Rough figures, taken from calculations and perturbed at random

Formula & Space group & Case & Method & Remark & Result \\
\hline
zinc-blende InP & - & In monovacancy and one C atom in place of a host P atom side by side & approximate HSE06 & C_P–v_In(0) can rearrange into a lower defect; C_P–v_In can rearrange into a lower defect; v_In(0) can rearrange into a lower defect; the host may rearrange around v_In(0); v_In can rearrange into a lower defect & reaction energy gain for C_P(-1) + v_In(0) + h⁺ → C_P–v_In(0) 2.19 eV \\
quartz-type GeO2 & - & N_O-Si_Ge pair & approximate HSE06 & - & transition level above valence band (0/-1) 3.36 eV \\
cubic Y2O3 & Ia-3 & V_O defect and N substituting for O on neighbouring sites & approximate HSE06 & - & binding energy (positive if they attract) (N_O(0) + v_O(+2) → N_O–v_O(+2)) 0.62 eV \\
CuAu-I ordered InGaAs2 & P-4m2 & vacancy of As next to a vacancy of In, an ordered alloy & approximate HSE06 & v_In can rearrange into a lower defect & pair binding energy for a Fermi level at the valence band's top 1.74 eV \\
HfO2 & P21/c & N on the O site paired with a O vacancy [-1], monoclinic & approximate r2SCAN & - & diffusion barrier (along [0 1 0]) 3.32 eV \\
SiGe, ordered as zinc blende (the real alloy is random) & - & Ga substituting for Si immediately neighbouring F at an interstitial site & approximate HSE06 & Ga_Si–F_i(0) can rearrange into a lower defect; Ga_Si–F_i can rearrange into a lower defect & 0/-2 charge-state transition energy above the VBM 0.79 eV \\
Ru & P63/mmc & Ni migration by the vacancy mechanism, hcp, on Ru's site, paired with a vacancy of Ru & approximate r2SCAN & - & rate-limiting migration barrier (in all three dimensions) 1.8 eV \\
monoclinic ZrO2 & P21/c & single O vacancy and Ge substituting for Zr side by side & approximate HSE06 & - & position of the 0/-1 level above the VBM 3.81 eV \\